Neural-network predictions for possibly hypothetical materials

Calculations on IrYP (P21/c, No. 14) with ML-r2SCAN meta-GGA yield a bulk modulus of 152 GPa. Calculations on Zn16IrP7N24 (Pm, No. 6) with ML-r2SCAN+rVV10 yield a bulk modulus of 193 GPa. With ML-r2SCAN meta-GGA, we obtain for PtNi2GaC (P4/mmm, No. 123) a bulk modulus of 220 GPa. With ML-r2SCAN meta-GGA, we obtain for MgPtAs (P-6m2, No. 187) a bulk modulus of 115 GPa.